Q: What does ML-DFT (r2SCAN) give for Sc₂SO₆ (C2/m)?
A: The mean lattice thermal conductivity with one isotope of each element at 300 K by the Boltzmann equation in r2SCAN is 6.1 W/(m K).

Task: estimate the ML-r²SCAN+rVV10 result for PaAs8S4 (C2) (at 300 K).
Answer: isotopically pure lattice thermal conductivity 1.47 W/(m K)

Task: estimate the ML-DFT (r2SCAN) result for SnAl₃MgAs₅ (C222₁) (temperature: 300).
Answer: mean lattice thermal conductivity with one isotope of each element at 300 K by the Boltzmann equation in r2SCAN 21.5 W/(m K)

Q: What does ML-r²SCAN+rVV10 give for AlIn₂₆P₂₇ (F-43m) (at 300 K)?
A: The isotopically pure lattice thermal conductivity is 37 W/(m K).

Q: What does ML-DFT (r2SCAN) give for C₄₀H₂₆K₂O₈ (C2/c) (at 300 K)?
A: The isotopically pure lattice thermal conductivity is 1.23 W/(m K).

Task: estimate the ML-DFT (r2SCAN) result for Sr6LaGa(BO3)6 (R-3) (at 300 K).
Answer: isotopically pure lattice thermal conductivity 1.87 W/(m K)

Q: What does ML-r²SCAN+U give for TaCrF₆ (R-3) (at 300 K)?
A: The isotopically pure lattice thermal conductivity is 3.7 W/(m K).

Task: estimate the ML-DFT (r2SCAN) result for VLi₃PSe₇S₂ (P-1) (at 300 K).
Answer: isotopically pure lattice thermal conductivity 0.91 W/(m K)

Q: What does ML-DFT (r2SCAN) give for CrAg₂CO₂F₆ (P-1) (at 300 K)?
A: The isotopically pure lattice thermal conductivity is 0.80 W/(m K).

Q: What does ML-DFT (r2SCAN) give for In₁₄Cd₃Dy₁₂Sb₁₂S₈O₃ (R3m)?
A: The mean lattice thermal conductivity with one isotope of each element at 300 K by the Boltzmann equation in r2SCAN is 1.37 W/(m K).

Q: What does ML-DFT (r2SCAN) give for LaAsO₃ (P6₃cm) (at 300 K)?
A: The isotopically pure lattice thermal conductivity is 4.6 W/(m K).

Task: estimate the ML-DFT (r2SCAN) result for Bi2Si4O11 (P2/c) (at 300 K).
Answer: isotopically pure lattice thermal conductivity 2.28 W/(m K)